Estimated by a model fitted to DFT

| formula | functional | remark | result |
|---|---|---|---|
| TbN(100) with a ThOS(001) overlayer | surrogate r2SCAN+rVV10 | - | work per unit area to separate the interface into two free surfaces 0.59 J/m2 |
| ScAlN$_{2}$(010) [wurtzite (10-10)] with an YPt$_{3}$(110) overlayer | surrogate r2SCAN+rVV10 | this method failed a lab check: work of separation | work per unit area to separate the interface into two free surfaces 2.71 J/m2 |
| RbLuO$_{2}$(10$\bar{1}$4) with a Ti$_{5}$Te$_{4}$(100) overlayer | surrogate r2SCAN+rVV10 | this method failed a lab check: work of separation | work per unit area to separate the interface into two free surfaces 0.27 J/m2 |
| NbAs(001) with a Ru$_{2}$Si(001) overlayer | surrogate r2SCAN+rVV10 | - | work per unit area to separate the interface into two free surfaces 4.62 J/m2 |
| Y$_{2}$C(10$\bar{1}$4) with a NiAs(10$\bar{1}$0) overlayer | surrogate r2SCAN+rVV10 | - | work per unit area to separate the interface into two free surfaces 2.88 J/m2 |
| I4mm Pb2ZrTiO6(100) [perovskite (110)] on P-43m Cu3TaSe4(110) | surrogate r2SCAN+rVV10 | - | work per unit area to separate the interface into two free surfaces 1.11 J/m2 |
| Rh(111) on InTaO4(−111) (wolframite structure) | surrogate r2SCAN+rVV10 | this method failed a lab check: a work of adhesion's change between two substrates | reversible work per unit area to separate the interface into two free surfaces 1.47 J/m2 |
| P63/mmc NiAs(10-10) on Pmc21 ScAlN2(110) [wurtzite (10-10)] | surrogate r2SCAN+rVV10 | this method failed a lab check: work of separation | work per unit area to separate the interface into two free surfaces 1.27 J/m2 |
| interface between K(110) and molybdenum disilicide-type MoSi$_{2}$(101) | surrogate r2SCAN+rVV10 | this method has passed no lab check, and failed one on pairs that react | reversible work per unit area to separate the interface into two free surfaces 1.19 J/m2 |
| P63/mmc MnAs(10-10) on Fm-3m CeO2(110) | surrogate r2SCAN+rVV10 | this method failed a lab check: work of separation | work per unit area to separate the interface into two free surfaces 1.4 J/m2 |
| MgPd(100) with an Ag(100) overlayer | surrogate r2SCAN+rVV10 | - | work per unit area to separate the interface into two free surfaces 2.45 J/m2 |
| Ru(10$\bar{1}$0) with a Ca(100) overlayer | surrogate r2SCAN+rVV10 | - | work per unit area to separate the interface into two free surfaces 2.63 J/m2 |